Estimates, from a fitted model

For each compound: ML-estimated elastic stiffness constant C11 [gigapascals]; ML-estimated highest phonon frequency [cm^-1]; ML-estimated fusion temperature [K]; ML-estimated average atomic volume [Å^3]; ML-estimated heat conductivity [W/(m K)]
CI3Mn, 41, 820, 690, 31.4, 1.36
LaRh4Tl12, 110, 180, 960, 23.6, 8.0
Rb3NaCr2O8, 56, 940, 1100, 17.32, 1.47
Na3CoN2, 74, 810, 950, 15.72, 3.76
In3Ru7, 290, 260, 1600, 15.56, 9.1
AlPrRe, 160, 360, 1600, 20.7, 5.01
holmium sesquiselenide, 100, 210, 1900, 27.1, 1.98
Ag0.85Ge0.15, 120, 160, 940, 16.93, 48.0